Output of a DFT surrogate for real and hypothetical materials (not calculations).

According to ML-r²SCAN+rVV10 with HSE06 band edges, R3m InSe(0001) on Pbam Ca2SnO4(010) has a valence-band edge of InSe above that of Ca2SnO4 of 1.0 eV.